A fitted model's guesses for real and hypothetical materials (not simulated directly):

When the (111) Ti2Zn6FeCu3Pt3 surface (P4/nmm, No. 129) is calculated with ML-DFT-r2SCAN, the specific surface energy is 1.66 J/m^2.

When the (110) sodium beryllate surface (I-42d, No. 122) is calculated with ML-DFT-r2SCAN, the specific surface energy is 0.57 J/m^2.